formula & space group & system & functional & energy to exchange two nearby atoms [eV] \\
\hline
Y3In5O12 & Ia-3d & In and Y on each other's sites, charge: 0 & ML-DFT-r2SCAN & 1.3 \\
Ta₅Si₁₁ & C2/m, No. 12 & Si–Ta antisite pair, charge: 0 & ML-DFT-r2SCAN & 3.5 \\
Ca3Tl & Pm-3m & Ca and Tl on each other's sites, charge: 0 & ML-DFT-r2SCAN & 1.7 \\
Ba₂TmNbGeO₈ & Fd3̄m, No. 227 & Tm–Ge antisite pair, charge: 0 & ML-DFT-r2SCAN & 2.0 \\
Lu₂MoO₆ & P2/c, No. 13 & Lu–Mo antisite pair, charge: 0 & ML-DFT-r2SCAN & 2.6 \\
SrSc₂Te₄ & Cmcm, No. 63 & Sc–Sr antisite pair, charge: 0 & ML-r2SCAN+rVV10 & 1.7 \\
K₁₂Ba₁₂Ir₃O₂₀ & Cm, No. 8 & Ba–Ir antisite pair, charge: 0 & ML-DFT-r2SCAN & 3.0 \\
Gd₂HgO₄ & C2/m, No. 12 & Gd–Hg antisite pair, charge: 0 & ML-DFT-r2SCAN & 2.5 \\
Mn2FeNi9 & P-3m1 & Ni and Mn on each other's sites, charge: 0 & ML-DFT-r2SCAN & 0.1 \\
BiAlGeO₅ & Pbam, No. 55 & Al–Bi antisite pair, charge: 0 & ML-DFT-r2SCAN & 3.1 \\
Mo₃Pt₂N & P4₁32, No. 213 & N–Mo antisite pair, charge: 0 & ML-DFT-r2SCAN & 7.1 \\
Sc₂MnCuGa₄ & P3̄, No. 147 & Ga–Cu antisite pair, charge: 0 & ML-DFT-r2SCAN & 0.4 \\
Sc₂HfVO₆ & R3, No. 146 & V–Hf antisite pair, charge: 0 & ML-DFT-r2SCAN & 1.1 \\
Lu₂Ge₂O₇ (lutetium pyrogermanate) & C2/m, No. 12 & Lu–Ge antisite pair, charge: 0 & ML-DFT-r2SCAN & 3.3 \\
BaRu₂Al₂ & I4/mmm, No. 139 & Al–Ru antisite pair, charge: 0 & ML-DFT-r2SCAN & 1.8 \\
Ga₂AsP & P4̄m2, No. 115 & As–Ga antisite pair, charge: 0 & ML-DFT-r2SCAN & 2.8 \\